Machine-learning estimates, not calculations

* orthorhombic YF3, +4 state of Ge(i): ML-predicted r2SCAN kinetic barrier to long-range diffusion 2.04 eV
* cubic GaAs, tantalum substituting for gallium next to a nickel atom at an interstitial site: surrogate HSE06 binding energy, neutral complex from neutral partners 0.29 eV
* 4H-SiC, Ga substituting for Si and a single Bi atom replacing C side by side: ML-predicted HSE06 complex binding energy for total charge -2 -0.29 eV
* Ge (Fd-3m), +3 state of the Mo_Ge–V_Ge complex, diamond-cubic: surrogate r2SCAN migration enthalpy 1.71 eV
* ZnTe (F-43m), Mg substituting for Zn paired with an extra, interstitial Co atom: estimated HSE06 (remark: shallow levels aren't counted) ε(+1/0) referenced to the valence band edge 2.04 eV
* wurtzite GaN (P63mc), Ba on the Ga site next to substitutional Cl on the N sublattice: ML-estimated HSE06 binding energy of the pair in charge state +1 1.36 eV
* wurtzite BeO, C on the O site paired with a Be vacancy: surrogate HSE06 (remark: shallow levels aren't counted) transition level above valence band (0/-1) 4.14 eV
* bulk 2H-WSe2, 0 state of the interstitial Zr atom: surrogate HSE06 long-range migration barrier 1.63 eV
* rutile SnO2, Ca_Sn-Na_Sn complex: ML-HSE06 (remark: shallow levels aren't counted) ε(-3/-4) measured down from the conduction band edge 0.39 eV
* sphalerite ZnSe, complex of a single F atom replacing Se and substitutional Sc on the Zn site at nearest-neighbour separation: ML-predicted HSE06 charge-conserving binding energy for F_Se(-1) + Sc_Zn(+1) → F_Se–Sc_Zn(0) 1.03 eV
* zinc-blende GaSb (F-43m), Ga substituting for Sb next to Se substituting for Sb: estimated HSE06 pair binding energy for a Fermi level at mid-gap 0.48 eV
* monoclinic HfO2, interstitial Cr next to interstitial Fe: surrogate HSE06 binding energy with the Fermi level at the host's own trapped hole's level -3.12 eV